# Neural-network predictions for real and hypothetical materials

ML-r²SCAN run on tetragonal Ru5V4Mg [P4/mmm] finished: interband ε2 (1 eV) = 36.6